- R3m GeTe(11-20) on Fm-3m Rh2P(111): ML-r2SCAN+rVV10 (remark: this method failed a lab check) work per unit area to separate the interface into two free surfaces 1.75 J/m²
- F-43m CdS(111)A on R-3m KPrS2(0001): ML-r2SCAN+rVV10 (remark: this method failed a lab check) work per unit area to separate the interface into two free surfaces 0.77 J/m²
- YbIn(111) [Pm-3m]/XeF2(101) [I4/mmm] junction: ML-r2SCAN+rVV10 (remark: this method failed a lab check) work per unit area to separate the interface into two free surfaces 4.80 J/m²
- P-4m2 HgCdTe2(100) [zincblende (110)] on P63mc AlN(11-20): ML-r2SCAN+rVV10 (remark: this method failed a lab check) work per unit area to separate the interface into two free surfaces 0.60 J/m²